Predictions of a model fitted to DFT for materials that may not exist (not first-principles results)

[ML-r2SCAN+rVV10 with HSE06 band edges] CuAu(101)/aluminum nitride (11−20) (wurtzite type): barrier height Φ_Bn = 3.21 eV
[ML-r2SCAN+rVV10 with HSE06 band edges] chromium(110)/barium tungstate (001) (scheelite type): barrier height Φ_Bn = 1.50 eV
[ML-r2SCAN+rVV10 with HSE06 band edges] copper(111)/beryllium oxide (11−20) (wurtzite type): barrier height Φ_Bn = 5.15 eV
[ML-r2SCAN+rVV10 with HSE06 band edges] In(101) on LiCl(001) (rock salt structure): barrier height Φ_Bn = 3.65 eV
[ML-r2SCAN+rVV10 with HSE06 band edges] CuZn(110)/TiO2-terminated strontium titanate (001) (cubic perovskite type): barrier height Φ_Bn = 0.30 eV
[ML-r2SCAN+rVV10 with HSE06 band edges] Cu3Au(111)/barium fluoride (111) (fluorite type): barrier height Φ_Bn = 3.69 eV
[ML-r2SCAN+rVV10 with HSE06 band edges] Ag(111) on MgTiO3(10−14) (ilmenite structure): barrier height Φ_Bn = 1.19 eV
[ML-r2SCAN+rVV10 with HSE06 band edges] tungsten(110)/Pb-terminated lead titanate (100) (tetragonal perovskite type): barrier height Φ_Bn = 0.67 eV
[ML-r2SCAN+rVV10 with HSE06 band edges] cobalt(0001)/K-terminated potassium magnesium fluoride (001) (cubic perovskite type): barrier height Φ_Bn = 5.70 eV
[ML-r2SCAN+rVV10 with HSE06 band edges] aluminum(001)/yttrium fluoride (111) (β-YF3 type): barrier height Φ_Bn = 3.42 eV
[ML-r2SCAN+rVV10 with HSE06 band edges] gallium(010)/lanthanum gallate (120) (orthorhombic perovskite type): barrier height Φ_Bn = 2.10 eV
[ML-r2SCAN+rVV10 with HSE06 band edges] rhodium(001)/magnesium fluoride (100) (rutile type): barrier height Φ_Bn = 3.22 eV
[ML-r2SCAN+rVV10 with HSE06 band edges] nickel(001)/sodium tantalate (120) (orthorhombic perovskite type): barrier height Φ_Bn = 0.36 eV
[ML-r2SCAN+rVV10 with HSE06 band edges] gold(001)/yttrium orthovanadate (100) (zircon type): barrier height Φ_Bn = 0.66 eV
[ML-r2SCAN+rVV10 with HSE06 band edges] nickel monoaluminide (110)/silicon carbide (110) (zinc blende structure): barrier height Φ_Bn = 0.62 eV
[ML-r2SCAN+rVV10 with HSE06 band edges] Pt(001) on NaCl(001) (rock salt structure): barrier height Φ_Bn = 3.37 eV
[ML-r2SCAN+rVV10 with HSE06 band edges] cobalt aluminide (110)/molybdenum trioxide (100) (molybdite type): barrier height Φ_Bn = 0.33 eV
[ML-r2SCAN+rVV10 with HSE06 band edges] vanadium(110)/barium fluoride (111) (fluorite type): barrier height Φ_Bn = 2.14 eV
[ML-r2SCAN+rVV10 with HSE06 band edges] Cu(001) on In2O3(110) (bixbyite structure): barrier height Φ_Bn = -0.06 eV
[ML-r2SCAN+rVV10 with HSE06 band edges] hafnium(0001)/zirconium silicate (100) (zircon type): barrier height Φ_Bn = 1.55 eV
[ML-r2SCAN+rVV10 with HSE06 band edges] tin(100)/calcium carbonate (10−14) (calcite type): barrier height Φ_Bn = 3.68 eV
[ML-r2SCAN+rVV10 with HSE06 band edges] silver(111)/Li-terminated lithium aluminate (101) (γ-LiAlO2 type): barrier height Φ_Bn = 3.13 eV
[ML-r2SCAN+rVV10 with HSE06 band edges] nickel monoaluminide (110)/potassium chloride (001) (rock salt type): barrier height Φ_Bn = 3.65 eV
[ML-r2SCAN+rVV10 with HSE06 band edges] antimony(0001)/lanthanum aluminate (10−14) (rhombohedral perovskite type): barrier height Φ_Bn = 2.03 eV